{"compound": "Al4Mo3", "space_group": "P6/mmm", "method": "ML-r2SCAN", "plasma frequency [eV]": 4.3}
{"compound": "amorphous Sc0.8Ti0.2O1.6/gallium nitride heterojunction", "method": "ML-r2SCAN with hybrid band edges", "remark": "a learned potential made the glass; this method failed a lab check", "electron barrier [eV]": 1.4}
{"compound": "CoGe2NiSr", "space_group": "I-4m2", "method": "ML-r2SCAN", "predicted band gap [eV]": 0.0}
{"compound": "bismuth oxide (010)–gallium (010) interface", "method": "ML-r2SCAN+rVV10 with HSE06 band edges", "electron barrier [eV]": 1.1}
{"compound": "AsBaFZn", "space_group": "P4/nmm", "system": "potassium substitutional on barium (KBa)", "method": "ML-HSE06", "remark": "further charges may be stable", "transition level above valence band (0/-1) [eV]": 0.0}
{"compound": "Cl8InNaPb2", "space_group": "P2/m", "method": "ML-r2SCAN+rVV10", "mean electron mass [m_e]": 1.1}
{"compound": "CrMg2Pd5", "space_group": "Pbam", "method": "ML-r2SCAN", "plasma frequency [eV]": 3.4}
{"compound": "pentatitanium trisilicide in contact with zinc oxide (000-1)", "method": "ML-r2SCAN", "interface energy [J/m²]": -2.1}